Output of a DFT surrogate for possibly hypothetical materials (not first-principles results).

BaPdWO6 [P312] by ML-DFT (r2SCAN) (remark: without LO-TO splitting) → highest Γ-point phonon frequency 754 cm^-1
YHf2F11 [Ibam] by ML-DFT (r2SCAN) (remark: without LO-TO splitting) → highest Γ-point phonon frequency 667 cm^-1